Provenance: each value below was estimated by a machine-learned model emulating the named method, and none was calculated or measured. Some random noise has been added.

The short answer is that the ML-DFT-HSE06 binding energy (positive if bound) for neutral defects for a defect pair of a La atom occupying an Al lattice site and a Ta atom occupying an Al lattice site (La(Al)–Ta(Al)) in wurtzite AlN (P6_3mc) is -0.04 eV.
Based on ML-DFT-HSE06, the pairing energy (isolated neutral defects minus neutral pair, positive if bound) for the Mo monovacancy immediately neighbouring the Mn-on-Mo substitution in monolayer MoSe2 is estimated at 0.83 eV.
The complex binding energy for neutral defects (energy cost of separating the pair) obtained with ML-DFT-HSE06 for a pair made of a substitutional Br impurity at the O site and a substitutional Nb impurity at the Hf site in ferroelectric orthorhombic hafnia is 1.0 eV.
Here the E$_{bind}$ for neutral defects (positive if bound) for a silicon–tungsten defect pair (Si$_{\mathrm{As}}$–W$_{\mathrm{i}}$) in zinc-blende boron monoarsenide is given by ML-DFT-HSE06 as 2.2 eV.
ML-DFT-HSE06 | the V(O)-Pd(Si) complex in hafnon (HfSiO4) | binding energy of the complex (> 0 is attractive) for neutral pair from neutral constituents | about 6.1 eV
The ML-DFT-HSE06 pair binding energy (> 0 is attractive) for neutral defects for a Ca_B-Sb_N pair in h-BN (P63/mmc, No. 194) is about 3.6 eV.
